Estimated by a model fitted to DFT

With ML-predicted HSE06, we obtain for an As_N substitution paired with a S_N substitution in β-Si3N4 (remark: shallow levels aren't counted) a position of the -1/-3 level above the VBM of 5.52 eV.
With surrogate HSE06, we obtain for a nearest-neighbor pair of interstitial Li and substitutional Si on the As sublattice in zinc-blende BAs a binding energy associated with Si_As(-1) + Li_i(+1) → Si_As–Li_i(0) of 0.65 eV.
Calculations on Fe on interstitial sites in charge state +3 in Si2N2O in Cmc21 (orthorhombic) with ML-predicted r2SCAN yield a migration barrier of 0.75 eV.
With surrogate HSE06, we obtain for a single Sn atom replacing Al in the first coordination shell of substitutional Li on the Al site in wurtzite AlN a pair binding energy (Li_Al(+1) + Sn_Al(+1) → Li_Al–Sn_Al(+2)) of -0.17 eV.
Calculations on the C interstitial directly beside a single P atom replacing Ge in alpha-Ge with ML-estimated HSE06 (remark: shallow levels aren't counted) yield a ε(0/-1) referenced to the valence band edge of 0.63 eV.
With estimated HSE06, we obtain for the Re_La-Be_i complex in hexagonal La2O3 in P-3m1 a binding energy of the pair in charge state +4 of 0.07 eV.
Calculations on a complex of Al replacing a Ga atom and Cd substituting for Zn in InGaZnO4 in P2/m (an ordered alloy) with ML-HSE06 (remark: shallow levels aren't counted) yield a charge transition level (+1/0) below the conduction band minimum of 2.77 eV.
With ML-HSE06, we obtain for the nearest-neighbour pair of the In_Al substitutional defect and one Fe atom in place of a host Al atom in α-Al2O3 an energy released by the reaction Fe_Al(-2) + In_Al(0) → Fe_Al–In_Al(-2) of 0.27 eV.
With ML-predicted HSE06, we obtain for Sn in place of one Si atom beside Be in place of one Si atom in 4H-SiC a binding energy for Be_Si(0) + Sn_Si(0) → Be_Si–Sn_Si(0) of 0.22 eV.
Calculations on C on the Si sublattice and Ag at a site normally held by Si on neighbouring sites in α-quartz SiO2 with estimated HSE06 yield a binding energy with the Fermi level at the valence band's top of 0.94 eV.
With ML-HSE06, we obtain for the first-neighbour pair formed by substitutional F on the O site and the Cd_Hf substitutional defect in Hf0.5Zr0.5O2 in hafnia's polar orthorhombic form, with Hf and Zr in alternate (001) planes a binding energy (positive if they attract) (Cd_Hf(-2) + F_O(-1) → Cd_Hf–F_O(-3)) of 0.86 eV.
With estimated HSE06, we obtain for Ag on Hf's site next to Ti on Hf's site in HfO2 in Pca21 a charge-conserving binding energy for Ag_Hf(-3) + Ti_Hf(-1) → Ag_Hf–Ti_Hf(-4) of -0.25 eV.
Calculations on the 1NN complex of a single La atom replacing W with P on the Se sublattice in bulk 2H-WSe2 with estimated HSE06 (remark: shallow levels aren't counted) yield a depth of the +1/0 level below the CBM of 1.38 eV.
With ML-predicted HSE06, we obtain for vacancy-mediated As_Sn (V_Sn partner), q = -3 in SnO2 (rutile) a long-range migration barrier of 2.74 eV.
With ML-predicted HSE06, we obtain for a nearest-neighbor pair of interstitial oxygen and a gallium atom occupying an oxygen site in monoclinic ZrO2 (remark: shallow levels aren't counted) a position of the -2/-3 level above the VBM of 3.84 eV.
With estimated hybrid DFT (HSE06), we obtain for iron at the gallium position next to an interstitial vanadium atom in wurtzite GaN in #186 (remark: shallow levels aren't counted) a (2+/+) CTL above the VBM of 1.88 eV.
With estimated HSE, we obtain for vanadium interstitial migration in zircon-type HfSiO4 in No. 141 (net charge +5) a migration barrier of 1.28 eV.
Calculations on a nearest-neighbor pair of Na on the Sr site and substitutional Li on the Sr sublattice in tetragonal SrTiO3 in I4/mcm with surrogate HSE06 yield a binding energy when E_F lies at the host's own trapped hole's level of 0.12 eV.
With surrogate HSE06, we obtain for substitutional Ag on the Si sublattice paired with a Cr_i interstitial in silicon an energy released by the reaction Ag_Si(-1) + Cr_i(+1) → Ag_Si–Cr_i(0) of 1.41 eV.
With surrogate r2SCAN, we obtain for mobile interstitial Cu with charge 0 in AlAs in F-43m (zinc-blende) a rate-limiting migration barrier of 0.39 eV.
With surrogate HSE06, we obtain for the interstitial Fe atom carrying total charge 0 in Sc2O3 in Ia-3 (bixbyite) a diffusion barrier of 0.75 eV.
Calculations on a Nb atom occupying a Ge site beside C substituting for Si in zinc-blende SiGe (an ordered alloy) with ML-HSE06 (remark: shallow levels aren't counted) yield a thermodynamic charge transition level (0/-1) from the valence band of 1 eV.
With ML-predicted HSE06, we obtain for interstitial Sn, q = +2 in fluorite CaF2 an activation energy for migration of 1.67 eV.
With surrogate HSE06, we obtain for the Ga_P-C_i pair in zinc-blende InP (remark: shallow levels aren't counted) a transition level above valence band (0/-1) of 1.26 eV.